Mg3O8 (space group C2/m)
functional: ML-r²SCAN
stiffness matrix element C44: 38 GPa

Sc4SiPGe2 (space group P2/m)
functional: ML-r²SCAN
stiffness matrix element C11: 150 GPa